| Compound | Method | Remark | Result |
|---|---|---|---|
| orthorhombic Li₂PdO₂(001)/cubic GaSb(110) heterojunction | ML-r2SCAN+rVV10 with HSE06 band edges | - | VBM of Li₂PdO₂ relative to GaSb -1.3 eV |
| orthorhombic CaBr₂(010)/hexagonal MgTe(101̄0) heterojunction | ML-r2SCAN+rVV10 with HSE06 band edges | - | VBM of CaBr₂ relative to MgTe -1.8 eV |
| orthorhombic Ca₃SiO(110)/tetragonal CuBS₂(103) heterojunction | ML-r2SCAN+rVV10 with HSE06 band edges | - | VBM of Ca₃SiO relative to CuBS₂ 1.8 eV |
| trigonal ZrS₂(0001)/trigonal SrMg₂N₂(0001) heterojunction | ML-r2SCAN+rVV10 with HSE06 band edges | - | VBM of ZrS₂ relative to SrMg₂N₂ -0.8 eV |
| hexagonal YCuO₂(112̄0)/tetragonal Tb₂O₂Te(101) heterojunction | ML-r2SCAN+rVV10 with HSE06 band edges | 4f levels left out | VBM of YCuO₂ relative to Tb₂O₂Te -1.2 eV |
| tetragonal InGaSb₂(112) [zincblende (110)]/trigonal Ge₂As₂Te₅(0001) heterojunction | ML-r2SCAN+rVV10 with HSE06 band edges | - | VBM of InGaSb₂ relative to Ge₂As₂Te₅ 0.4 eV |
| orthorhombic Cu₂HgSiS₄(010)/trigonal Se(101̄0) heterojunction, coincidence cell 2 | ML-r2SCAN+rVV10 with HSE06 band edges | - | VBM of Cu₂HgSiS₄ relative to Se -0.2 eV |
| monoclinic V₂O₅(001)/cubic AlAs(110) heterojunction | ML-r2SCAN+rVV10 with HSE06 band edges | - | VBM of V₂O₅ relative to AlAs -2.1 eV |